Machine-learning estimates, not calculations

formula & symmetry & case & method & remark & result \\
\hline
monoclinic Ga2O3 & - & complex of Sc at a Ga site and a Li interstitial & ML-estimated HSE06 & - & binding energy (positive if they attract) (Fermi level at the conduction band's bottom) 0.06 eV \\
rutile GeO2 & - & nearest-neighbour configuration of the Cl_i defect and W on the Ge sublattice & ML-estimated HSE06 & - & binding energy when E_F lies at the conduction band's bottom 0.95 eV \\
α-quartz SiO2 & - & Zn substituting for Si next to a Fe_i interstitial & ML-estimated HSE06 & - & binding energy of the neutral pair 5.76 eV \\
θ-Al2O3 & - & Sn-on-Al substitution and one Ca atom in place of a host Al atom on neighbouring sites & ML-estimated HSE06 & shallow levels aren't counted & +2/+1 level, VBM-referenced 0.06 eV \\
3C-SiC & - & Al on Si's site next to interstitial Mn & surrogate HSE06 & shallow levels aren't counted & CBM-referenced depth of ε(+1/0) 0.58 eV \\
zinc-blende InP & - & interstitial Li next to interstitial Li & ML-HSE06 & - & binding energy (positive if they attract) (Li_i(+1) + Li_i(+1) → Li_i–Li_i(+2)) -0.29 eV \\
TiN & Fm-3m & O_Ti–V_Ti complex, rock-salt & ML-r2SCAN & - & long-range migration barrier 3.75 eV \\
monoclinic HfO2 & - & extra Fe atom between lattice sites directly beside the Sc-on-Hf substitution & surrogate HSE06 & - & binding energy of the pair in charge state +2 1.14 eV \\